Surrogate-model predictions

P42/mnm NiF2(100) on R-3m CsICl2(10-11); ML-predicted r2SCAN+rVV10; work of separation 0.25 J/m2
Au(111)/TmAu(110) interface; ML-predicted r2SCAN+rVV10; work of separation 2.79 J/m2
Ni₂In₃(01-11)/Al(110) interface; ML-predicted r2SCAN+rVV10; work of separation 2.01 J/m2
Cu₂ZnGeS₄(110)/PbTi₃O₇(100) interface; ML-predicted r2SCAN+rVV10; work of separation 0.49 J/m2